Estimates for ideal, clean interfaces

At the ML-predicted r2SCAN+rVV10 level, a rhombohedral MgCN$_2$(01$\bar{1}$2)/tetragonal MgF$_2$(100) junction shows a work per unit area to separate the interface into two free surfaces of 0.5 J/m2. At the ML-predicted r2SCAN+rVV10 level, a hexagonal Sc$_5$Si$_3$(10$\bar{1}$0)/hexagonal Ti$_2$GaN(0001) junction shows a work per unit area to separate the interface into two free surfaces of 3.9 J/m2.